Estimated by a model fitted to DFT

Sr(111) on top of PtCoO$_{2}$(11$\bar{2}$0) | ML-predicted r2SCAN+rVV10 (remark: this method has passed no lab check, and failed one on pairs that react) | interface separation energy 2.77 J m⁻²
P6$_{3}$/mmc Mg(10$\bar{1}$0)/Pcca BiGaO$_{3}$(100) interface | ML-predicted r2SCAN+rVV10 (remark: this method failed a lab check: work of separation) | work of separation per unit area 2.68 J m⁻²
Pm$\bar{3}$m ScAl$_{3}$(110)/Fm$\bar{3}$m HfO$_{2}$(110) interface | ML-predicted r2SCAN+rVV10 (remark: this method failed a lab check: work of separation) | work of separation per unit area 1.73 J m⁻²
Fm-3m Mg2Ge(110) on P21/m PbTi3O7(100) | ML-predicted r2SCAN+rVV10 | work of separation per unit area 1 J m⁻²
Pm$\bar{3}$m BaSnO$_{3}$(110)/Fm$\bar{3}$m CaS(100) interface | ML-predicted r2SCAN+rVV10 | work of separation per unit area 0.9 J m⁻²
Pm$\bar{3}$n Mo$_{3}$Ga(110)/I4/mcm Pt$_{3}$Ge(112) interface | ML-predicted r2SCAN+rVV10 | work of separation per unit area 4.8 J m⁻²
Fd-3m ScNi2(111) on P63/mmc Zr(0001) | ML-predicted r2SCAN+rVV10 | work of separation per unit area 4.38 J m⁻²
P4$_{2}$/mnm RuO$_{2}$(101)/Fm$\bar{3}$m PaN(100) interface | ML-predicted r2SCAN+rVV10 | work of separation per unit area 4.57 J m⁻²